| Formula | Space group | Method | Effective mass of a hole (m*_h) [mₑ] |
|---|---|---|---|
| Ca(H2VO2)2 | C2/c | ML-r2SCAN+rVV10 | 8.6 |
| Sc3YTe6 | Pnnm | ML-r2SCAN+rVV10 | 0.39 |
| CdOsBr6 | C2/c | ML-r2SCAN+rVV10 | 3.7 |
| C13H10BrN5O8 | P4/mmm | ML-r2SCAN+rVV10 | 6.4 |